# Machine-learning estimates for real and hypothetical materials

We ran ML-r2SCAN+rVV10 on monolayer WSSe (S side down) on Rh(111) and found that its unrelaxed W_sep is 1.43 J/m².

When ML gallium(II) sulfide in contact with platinum(111) is calculated with ML-r2SCAN+rVV10, the unrelaxed W_sep is 0.82 J/m².

When monolayer GaS on Fe(110) is calculated with ML-r2SCAN+rVV10, the unrelaxed W_sep is 1.14 J/m².

We ran ML-r2SCAN+rVV10 on ML zirconium diselenide in contact with niobium(110) and found that its unrelaxed W_sep is 2.16 J/m².

We ran ML-r2SCAN+rVV10 on ML MoSi2N4 in contact with hafnium nitride (100) and found that its unrelaxed W_sep is 0.83 J/m².

When ML bismuth oxychloride in contact with magnesium(0001) is calculated with ML-r2SCAN+rVV10, the unrelaxed W_sep is 0.33 J/m².

When monolayer MoSSe (S side down) on PdTe2 is calculated with ML-r2SCAN+rVV10, the unrelaxed W_sep is 0.29 J/m².

When ML hafnium disulfide in contact with vanadium nitride (100) is calculated with ML-r2SCAN+rVV10, the unrelaxed W_sep is 0.75 J/m².

When ML hafnium diselenide in contact with titanium nitride (100) is calculated with ML-r2SCAN+rVV10, the unrelaxed W_sep is 0.90 J/m².

When ML germanium selenide in contact with indium(001) is calculated with ML-r2SCAN+rVV10, the unrelaxed W_sep is 0.51 J/m².

We ran ML-r2SCAN+rVV10 on monolayer WSi2N4 on NbC(100) and found that its unrelaxed W_sep is 0.43 J/m².

When ML tin diselenide in contact with Td-MoTe2 is calculated with ML-r2SCAN+rVV10, the unrelaxed W_sep is 0.26 J/m².